Estimates, from a fitted model

# ML-estimated thermal conductivity [W m⁻¹ K⁻¹]; ML-estimated Young's modulus E [gigapascals]; ML-estimated volume per atom V₀ [Å³]; ML-estimated bulk modulus K [GPa]
Yb0.4Lu0.6OF 3.4 183 12.5 138
HfAg2O3 1.7 88 14.1 118
Al0.7In0.3As 9 94 24 71
YBiS2O 2.0 86 21 71
RbGaTe2 1.2 25.6 35 17.7
Hg0.4Mg3.6Te3Se 1.4 36.5 31 41.2
Ag3SbS4 0.49 31.9 24 41.0
Li2InScF8 2.7 83 11.5 70
CoCu4Ge2Se7 1.7 67 21 63
Ba2HoTeO6 3.1 202 14.8 147
Ca0.3Sr0.7F2 3.7 91 15.3 72
RbNdSi2O6 1.6 87 15.1 65
CeCu0.6Au2.4 13 75 20 92
hexagonal CrP0.3As0.7 (space group P63/mmc) 4.2 190 14.5 113
In3OsO8 7.1 172 11.9 179
Ni0.7Zn0.3O 10 202 9.4 187
F 2.3 8.9 15.2 4.01
MgTiS3 1.9 91 18.9 68
Fe5AgO8 5.1 156 11.0 180
Cd0.36Mn0.64Te 1.7 36.3 31 37.0
CGe 536 368 11.9 198
Cu3NbS3.1Se0.9 3.0 66 21 44.1
Hg6Sb5Pt7 13 73 20 114
CuNiSe2 9 63 17.9 77
Li8Zn2Sn3 20 66 17.6 36.0
Mg0.6Zn0.4O 6.8 248 9.6 160
SrBiPbS3Cl 0.67 55 26 38.9
TaSc3O7 2.3 234 11.6 171
Bi6Mo2O15 1.2 83 14.9 58
CrOI 5.8 57 20 30.2
P2PbS10Fe2H4 1.3 42.0 18.5 31.2
CeAsS0.01O3.99 4.1 133 13.6 121